Compound & Symmetry & System & Functional & Result \\
\hline
BaSrLaYSe4 & R-3m & - & ML-DFT (PBEsol) & atomic volume 28.3 A^3/atom \\
C4H4KN3O5 & P2_1/c & - & ML-HSE06 hybrid DFT & estimated minimum direct band gap 5.07 eV \\
La6Ag5Zn & Immm & - & ML-r2SCAN meta-GGA & maximum Drude plasma frequency 4.01 eV \\
SrMg(CO3)2 & P321 & - & ML-r2SCAN meta-GGA & energy separation between the two highest valence bands 0.034 eV \\
BaLa2Te2 & P4/mbm & - & ML-r2SCAN+rVV10 & DOS at E_F with SOC 0.73 per eV per atom \\
LiNaReH9 & Pnma & 300 K & ML-r2SCAN meta-GGA & upper cut-off frequency enclosing 90% of the integrated spectral thermal conductivity κ(ω) 84 1/cm \\
SrH6F8 & P-62c & - & ML-r2SCAN meta-GGA & energy separation between the two highest valence bands 0.000 eV \\
Au6GaGe & P-1 & - & ML-r2SCAN meta-GGA & C66 18.6 GPa \\